Properties predicted by machine learning for real and hypothetical materials.

amorphous 44.4GeO₂–38.6SrO–17Al₂O₃ (mol%); ML-r²SCAN+rVV10 (remark: a learned potential made the glass); E_form: -2.68 eV atom⁻¹